Output of a DFT surrogate for materials that may not exist

When amorphous In70Ni18Zn12 oxide is calculated with ML-r²SCAN+rVV10 (remark: a learned potential made the glass), the E is 106 GPa.
We ran ML-r²SCAN on AgGa8Al6 (space group P-3) and found that its bare plasma frequency ωpl is 6.3 eV.